Surrogate-model predictions

formula & theory & remark & work of separation [J/m²] \\
\hline
GaN (110) [F4̄3m]/GeSe (001) [Pnma] interface & ML-predicted r²SCAN+rVV10 & - & 1.09 \\
ZnSe (111)A [F4̄3m]/SrAgP (101̄0) [P6₃/mmc] interface & ML-predicted r²SCAN+rVV10 & - & 0.66 \\
R-3m PtCoO2(01-12) on Pm-3m TmTl(111) & ML-predicted r²SCAN+rVV10 & - & 3.2 \\
RhSi (100) [P2₁3]/Pd (111) [Fm3̄m] interface & ML-predicted r²SCAN+rVV10 & - & 3.76 \\
TaMoN (001) [P4/nmm]/Cs₂P₃ (001) [Fmmm] interface & ML-predicted r²SCAN+rVV10 & this method failed a lab check: work of separation & 0.32 \\
Al₃Sc (111) on a BaO-terminated cubic perovskite-type BaTiO₃ (001) substrate & ML-predicted r²SCAN+rVV10 & this method failed a lab check: a work of adhesion's change between two substrates & 0.74 \\
CoSi (110) [P2₁3]/ZrW₂ (110) [Fd3̄m] interface & ML-predicted r²SCAN+rVV10 & - & 4.87 \\
Mg₂Ge (111) [Fm3̄m]/CaTe (100) [Fm3̄m] interface & ML-predicted r²SCAN+rVV10 & - & 0.46 \\
Pt₂B (0001) [P6₃/mmc]/SrBi₂O₄ (100) [C2/m] interface & ML-predicted r²SCAN+rVV10 & this method failed a lab check: work of separation & 0.67 \\
CoAl (110) on a rock salt-type NaF (110) substrate & ML-predicted r²SCAN+rVV10 & this method failed a lab check: a work of adhesion's change between two substrates & 0.6 \\
Fm-3m TiN(100) on Cmcm ZrSi2(001) & ML-predicted r²SCAN+rVV10 & - & 1.77 \\
Pnma PtSi(100) on P63mc CuI(10-10) & ML-predicted r²SCAN+rVV10 & this method failed a lab check: work of separation & 0.89 \\
AgMg (110) on a rock salt-type TaC (110) substrate & ML-predicted r²SCAN+rVV10 & this method has passed no lab check, and failed one on pairs that react & 2.82 \\
La (100) [Fm3̄m]/Sr₂TiO₄ (001) [I4/mmm] interface & ML-predicted r²SCAN+rVV10 & this method failed a lab check: work of separation & 1.61 \\
BaZnOS (110) [Cmcm]/Ba₂NF (0001) [R3̄m] interface & ML-predicted r²SCAN+rVV10 & - & 0.91 \\
CoSi₂ (111) [Fm3̄m]/BaPd (111) [Cmcm] interface & ML-predicted r²SCAN+rVV10 & - & 2.03 \\
TiN (001) on an orthorhombic perovskite-type LaInO₃ (100) substrate & ML-predicted r²SCAN+rVV10 & this method failed a lab check: a work of adhesion's change between two substrates & 1.95 \\
I4/mmm Hf3Te2(001) on Pnma SrRuO3(100) & ML-predicted r²SCAN+rVV10 & - & 0.48 \\
YSi (010) [Cmcm]/RbSmO₂ (101̄1) [R3̄m] interface & ML-predicted r²SCAN+rVV10 & this method failed a lab check: work of separation & 0.83 \\
Pm-3m LaB6(111) on P4/mmm TiAlN2(001) [rock salt (100)] & ML-predicted r²SCAN+rVV10 & - & 1.61 \\
LaNi₂ (110) [Fd3̄m]/YbIn (100) [Pm3̄m] interface & ML-predicted r²SCAN+rVV10 & - & 2.53 \\
Al(111) on NiSi(210) (MnP structure) & ML-predicted r²SCAN+rVV10 & this method has passed no lab check, and failed one on pairs that react & 2.48 \\
RuO₂ (110) [P4₂/mnm]/LaCd (100) [Pm3̄m] interface & ML-predicted r²SCAN+rVV10 & - & 5.04 \\
In (101) [I4/mmm]/DyCl₃ (021) [Cmcm] interface & ML-predicted r²SCAN+rVV10 & this method failed a lab check: work of separation & 0.38 \\